# Estimates from a network trained on simulations for real and hypothetical materials (not calculations)

Calculations on Ga2InIrK2 [Pm, #6] with ML-DFT (r2SCAN) (remark: without LO-TO splitting) yield a highest Γ-point phonon frequency of 251 cm-1.
With ML-r²SCAN, from the Fermi surface, we obtain for Al5Au6Ga6O20Si3 [Imm2, #44] an average plasma frequency of 1.97 eV.
With ML-DFT (r2SCAN), we obtain for a-Y0.79Hf0.14Al0.07Ox (remark: a learned potential made the glass) a static dielectric constant of 18.3.
With ML-DFT (r2SCAN), we obtain for Sr2(PO4)F [R-3m] a static dielectric constant of 10.5.
With ML-DD-RSH-CAM with spin-orbit coupling, we obtain for ClGdI2 [C2/m, #12] a predicted band gap of 4.84 eV.
With ML-DFT (r2SCAN), we obtain for Pm2Ti2Se7 [Fd-3m] a G-modulus of 33.8 GPa.
Calculations on bismuth stannate (Bi2Sn2O7) [P3_2, #145] with ML-r²SCANh yield a high-frequency dielectric constant of 4.96.
Calculations on the a-SiO2/a-HfO2 interface with Pb–Zr oxide interlayer (cation ratio 75:25) with ML-DFT (r2SCAN) (remark: a learned potential made the glass; this method failed a lab check; the HfO2 is largely crystalline) yield a Vth shift of -0.726 V.
Calculations on a-La0.64Hf0.28Si0.08Ox with ML-DFT (r2SCAN) (remark: a learned potential made the glass) yield a static dielectric constant of 22.4.
With ML-r²SCAN with HSE06 band edges, we obtain for 4H-SiC(0001) with a Mo3Os overlayer (remark: this method failed a lab check) an Ec − EF at the interface of 1.17 eV.
With ML-hybrid DFT (HSE06), we obtain for O9S2Sr3 [P6_3/mmc, #194] a predicted band gap of 5.85 eV.
Calculations on Rb2GeCl4F2 [C2/m] with ML-r²SCANh yield a high-frequency dielectric constant of 2.43.